Surrogate-model predictions for real and hypothetical materials (not calculations):

The (100) surface of Ti3HfO8 [Cmmm] was studied in ML-r²SCAN+rVV10, where its ionization potential equals 7.6 eV.